Note: every value here is a machine-learned estimate of the named method's result; none was calculated or measured. Some random noise has been added.

With exchange and correlation described by ML-r2SCAN, the dopant segregation energy (best interface site relative to the semiconductor interior, negative if the interface is preferred) for a single Pt interstitial at the buried interface of amorphous Lu0.8Nb0.2O1.7-covered Ge(001) (remark: an idealized interface; a learned potential made the glass) is -1.19 eV.
For a system consisting of Mg occupying one Si site at the interface of Ni2Si on SiGe(110) (remark: an idealized interface), the ML-r2SCAN segregation energy (best interface site versus semiconductor bulk, negative values favour pile-up) is about -2.2 eV.
The segregation energy (minimum dopant energy over interface sites minus its energy within the semiconductor) that ML-r2SCAN assigns to interstitial W at an interface site in the Mo3Ge (A15)/SiGe(110) stack (remark: an idealized interface) is -3.14 eV.
System: one Au atom in an interstitial position at the interface between Ta5B6 and Si(110) (remark: an idealized interface); functional: ML-r2SCAN; interfacial dopant segregation energy: -2.30 eV.
Our ML-r2SCAN estimate of the energy of segregation (dopant at the optimal interface site minus dopant in the semiconductor) for Ga occupying one Si site at the Si(110) face beneath a layer of ErSb (rock salt) (remark: an idealized interface) is -0.9 eV.
Question: For a single B interstitial at the interface of Si(110) with an overlayer of V3Si (remark: an idealized interface), what is the segregation energy (energy change on moving the dopant from inside the semiconductor to its most stable interface site) in ML-r2SCAN? Answer: -4.4 eV.
For Ta at an interstitial site at the buried interface of Pd2Ge-covered Si(111) (remark: an idealized interface), we find the ML-r2SCAN segregation energy (final minus initial energy as the dopant leaves the semiconductor interior for the best interface site) to be about -1.5 eV.
Entry for an interface between Nb3Ge and Si(001) containing an interstitial Co atom (remark: an idealized interface): ML-r2SCAN segregation energy (minimum dopant energy over interface sites minus its energy within the semiconductor) = -1.80 eV.
Next is the Zr2Cu/Si(001) heterointerface hosting Bi occupying one Si site (remark: an idealized interface), where ML-r2SCAN puts the best-site segregation energy (interface minus semiconductor interior) at -1.32 eV.
ML-r2SCAN puts the dopant segregation energy for VGe2 on Si(111) with Ge on a host lattice site at the interface (remark: an idealized interface) at -0.02 eV.
Question: For an interface between GdSi2 and Si(001) containing the In_Si substitutional defect (remark: an idealized interface), what is the interface segregation energy in ML-r2SCAN? Answer: -1.71 eV.
ML-r2SCAN puts the dopant segregation energy for one Fe atom in an interstitial position at the Pt3Ga/Si(001) interface (remark: an idealized interface) at -2.1 eV.
